| crystal | space group | system | method | remark | result |
|---|---|---|---|---|---|
| Cl₂LaO₂U | P4mm | - | ML-r2SCAN+U | - | bulk modulus 76 GPa |
| amorphous Hf62Ti29Al9 oxynitride with 23% N | - | - | ML-r2SCAN+rVV10 | a learned potential made the glass | Young's modulus 156 GPa |
| junction between MgSTe (Te content 93.75%) and CdTe, strained to CdTe (001) | - | - | ML-HSE06 + SOC | this method failed a lab check | hole barrier from the first layer into the second -0.62 eV |
| Ag2GaAlO4 | P2/m | - | ML-HSE06 | - | estimated band gap 2.37 eV |
| monolayer GeS on Cu(100) | - | - | ML-r2SCAN+rVV10 | - | unrelaxed work of separation 1.27 J/m² |
| film of KAuO₂ (010) on Cu₆Sn₅ (001) | - | - | ML-r2SCAN+rVV10 | this method failed a lab check | work of separation 0.51 J/m² |
| Er₂MgRhSb₂ | C2/m | neutral missing rhodium atom, Rh-rich chemical potentials | ML-r2SCAN+rVV10 | - | formation energy 1.73 eV |
| Ge₃In₁₄S₅Se₆ | P1 | neutral missing germanium atom, Ge-rich chemical potentials | ML-r2SCAN+rVV10 | - | formation energy 1.14 eV |
| junction between SrTiO₃ and K₀.₅Ag₀.₅Ta₀.₂₅Nb₀.₇₅O₃, strained to CaTiO₃ (001) | - | - | an ML model of a dielectric-dependent hybrid + SOC | this method failed a lab check | hole barrier from the first layer into the second -0.43 eV |
| Ca₃Cl₂₆Ge₆SnSr₃ | Cm | - | ML-r2SCAN+rVV10 | - | estimated band gap 3.17 eV |
| La2Si3Ni2BPt4 | C2/c | - | ML-r2SCAN | - | estimated band gap 0.00 eV |
| GeAlTiOx glass (Ge:Al:Ti = 52:38:10) | - | - | ML-HSE06 | a learned potential made the glass | estimated gap with tail states 4.64 eV |
| Ag2CdGeS4 | P-1 | temperature: 300 | ML-r2SCAN+rVV10 | - | mean lattice thermal conductivity with one isotope of each element at 300 K by the Boltzmann equation in r2SCAN 0.43 W/(m K) |
| Fr₂I₂ORb₂ | I4/mmm | - | ML-r2SCAN+rVV10 | - | hole mass 1.95 m_e |
| BaC₅La₄O₁₇ | P2₁/m | - | ML-r2SCAN | - | formation energy -2.69 eV/atom |
| H₆IrLiPb | F4̄3m | native hydrogen interstitial | ML-r2SCAN with HSE06 band edges | further charges may be stable | transition level above valence band (+1/0) 2.16 eV |